Neural-network predictions for known or invented materials (not first-principles results):

## NaNbO3/Sr0.5Ca0.5Zr0.25Sn0.75O3 on NdScO3(001)
an ML model of a dielectric-dependent hybrid + SOC results
remark: this method failed a lab check
ΔE$_{v}$ (NaNbO$_{3}$ relative to Sr$_{0.5}$Ca$_{0.5}$Zr$_{0.25}$Sn$_{0.75}$O$_{3}$): 0.79 eV

## PbSnO3/LaLuO3 on PbZrO3(001)
an ML model of a dielectric-dependent hybrid + SOC results
remark: this method failed a lab check
ΔE$_{v}$ (PbSnO$_{3}$ relative to LaLuO$_{3}$): 0.17 eV

## β-Sc$_{2}$O$_{3}$/β-Al$_{x}$In$_{1-x}$GaO$_{3}$ (x = 0.5) heterojunction, coherently strained to (010)-oriented β-In$_{0.25}$Ga$_{1.75}$O$_{3}$
an ML model of a dielectric-dependent hybrid + SOC results
remark: this method failed a lab check
ΔE$_{v}$ (β-Sc$_{2}$O$_{3}$ relative to β-Al$_{0.5}$In$_{0.5}$GaO$_{3}$): -0.11 eV

## PbHf0.25Sn0.75O3/LaSc0.5In0.5O3 on LaScO3(001)
an ML model of a dielectric-dependent hybrid + SOC results
remark: this method failed a lab check
ΔE$_{v}$ (PbHf$_{0.25}$Sn$_{0.75}$O$_{3}$ relative to LaSc$_{0.5}$In$_{0.5}$O$_{3}$): 0.58 eV

## β-(Al$_{x}$Ga$_{1-x}$)$_{2}$O$_{3}$ (x = 0.375)/β-(Al$_{x}$Ga$_{1-x}$)$_{2}$O$_{3}$ (x = 0.75) heterojunction, coherently strained to (010)-oriented β-Ga$_{2}$O$_{3}$
an ML model of a dielectric-dependent hybrid + SOC results
remark: this method failed a lab check
ΔE$_{v}$ (β-Al$_{0.75}$Ga$_{1.25}$O$_{3}$ relative to β-Al$_{1.5}$Ga$_{0.5}$O$_{3}$): 0.15 eV

## β-Al0.5In0.25Ga1.25O3/β-Al1.5Ga0.5O3 on β-Ga2O3(−201)
an ML model of a dielectric-dependent hybrid + SOC results
remark: this method failed a lab check
ΔE$_{v}$ (β-Al$_{0.5}$In$_{0.25}$Ga$_{1.25}$O$_{3}$ relative to β-Al$_{1.5}$Ga$_{0.5}$O$_{3}$): 0.52 eV

## Ba$_{0.5}$Sr$_{0.5}$Hf$_{0.25}$Sn$_{0.75}$O$_{3}$/KTa$_{x}$Nb$_{1-x}$O$_{3}$ (x = 0.75) heterojunction, coherently strained to (001)-oriented SrTiO$_{3}$
an ML model of a dielectric-dependent hybrid + SOC results
remark: this method failed a lab check
ΔE$_{v}$ (Ba$_{0.5}$Sr$_{0.5}$Hf$_{0.25}$Sn$_{0.75}$O$_{3}$ relative to KTa$_{0.75}$Nb$_{0.25}$O$_{3}$): -0.26 eV

## Ba$_{x}$Ca$_{1-x}$HfO$_{3}$ (x = 0.5)/BaTi$_{x}$Ge$_{1-x}$O$_{3}$ (x = 0.75) heterojunction, coherently strained to (001)-oriented PrScO$_{3}$
an ML model of a dielectric-dependent hybrid + SOC results
remark: this method failed a lab check
ΔE$_{v}$ (Ba$_{0.5}$Ca$_{0.5}$HfO$_{3}$ relative to BaTi$_{0.75}$Ge$_{0.25}$O$_{3}$): -0.72 eV

## CaSn$_{x}$Ti$_{1-x}$O$_{3}$ (x = 0.5)/BaSn$_{x}$Ge$_{1-x}$O$_{3}$ (x = 0.5) heterojunction, coherently strained to (001)-oriented SrTiO$_{3}$
an ML model of a dielectric-dependent hybrid + SOC results
remark: this method failed a lab check
ΔE$_{v}$ (CaSn$_{0.5}$Ti$_{0.5}$O$_{3}$ relative to BaSn$_{0.5}$Ge$_{0.5}$O$_{3}$): -0.21 eV

## sodium niobate/Sr$_{x}$Ca$_{1-x}$ZrO$_{3}$ (x = 0.5) heterojunction, coherently strained to (001)-oriented CaHfO$_{3}$
an ML model of a dielectric-dependent hybrid + SOC results
remark: this method failed a lab check
ΔE$_{v}$ (NaNbO$_{3}$ relative to Sr$_{0.5}$Ca$_{0.5}$ZrO$_{3}$): 0.59 eV

## Ca$_{x}$Pb$_{1-x}$ZrO$_{3}$ (x = 0.5)/PbZr$_{x}$Ti$_{1-x}$O$_{3}$ (x = 0.25) heterojunction, coherently strained to (001)-oriented La$_{0.5}$Y$_{0.5}$Al$_{0.25}$Lu$_{0.75}$O$_{3}$
an ML model of a dielectric-dependent hybrid + SOC results
remark: this method failed a lab check
ΔE$_{v}$ (Ca$_{0.5}$Pb$_{0.5}$ZrO$_{3}$ relative to PbZr$_{0.25}$Ti$_{0.75}$O$_{3}$): 0.05 eV

## potassium niobate/PbSn$_{x}$Ti$_{1-x}$O$_{3}$ (x = 0.5) heterojunction, coherently strained to (001)-oriented NdGaO$_{3}$
an ML model of a dielectric-dependent hybrid + SOC results
remark: this method failed a lab check
ΔE$_{v}$ (KNbO$_{3}$ relative to PbSn$_{0.5}$Ti$_{0.5}$O$_{3}$): -0.97 eV